Estimates for ideal, clean interfaces

* Re(0001)/A15 W(100) junction: ML-predicted r²SCAN+rVV10 interface separation energy 6 J/m2
* YbIn(100)/HfS2(0001) junction: ML-predicted r²SCAN+rVV10 (remark: this method failed a lab check: work of separation) interface separation energy 1.6 J/m2
* Bi(0001)/MoN(10−10) (δ-MoN structure): ML-predicted r²SCAN+rVV10 (remark: this method has passed no lab check, and failed one on pairs that react) work of interfacial separation per unit area 0.7 J/m2
* Pt(111)/Si2N2O(010) (sinoite structure): ML-predicted r²SCAN+rVV10 (remark: this method failed its lab check) work of interfacial separation per unit area 2.2 J/m2
* W2C(010)/Pb(100) junction: ML-predicted r²SCAN+rVV10 interface separation energy 2.3 J/m2
* Pnma TiSi(110) on C2/m Ni3Sn4(20-1): ML-predicted r²SCAN+rVV10 interface separation energy 2.6 J/m2
* Th(100)/WC(10-10) junction: ML-predicted r²SCAN+rVV10 interface separation energy 4 J/m2
* Au(001)/Ti-terminated TiB2(0001) (aluminium diboride structure): ML-predicted r²SCAN+rVV10 (remark: this method has passed no lab check, and failed one on pairs that react) work of interfacial separation per unit area 4.4 J/m2